Values estimated by a neural network for possibly hypothetical materials (not calculations).

We ran ML-HSE06 hybrid DFT on VAgO2 (R-3m) and found that its electronic contribution to the dielectric constant is 6.82.
We ran ML-HSE06 hybrid DFT on SrSeF6 (R-3m) and found that its electronic contribution to the dielectric constant is 2.60.
When Cu2Li2O3 (R3m) is calculated with ML-HSE06 hybrid DFT, the electronic contribution to the dielectric constant is 4.37.
When MnCuO2 (Cmme) is calculated with ML-HSE06 hybrid DFT, the electronic contribution to the dielectric constant is 5.78.
When B10O9N4 (P-6) is calculated with ML-r2SCAN meta-GGA, the high-frequency dielectric constant ε_∞ (r2SCAN) is 2.62.
We ran ML-r2SCAN and r2SCAN+rVV10 on In2BaTe4 (I422) and found that its electronic contribution to the dielectric constant is 7.57.
We ran ML-HSE06 hybrid DFT on Zn3MgS4 (I-42m) and found that its electronic contribution to the dielectric constant is 4.77.
When BiCd3Zn8AlTe11 (C2/c) is calculated with ML-r2SCAN meta-GGA, the high-frequency dielectric constant ε_∞ (r2SCAN) is 8.4.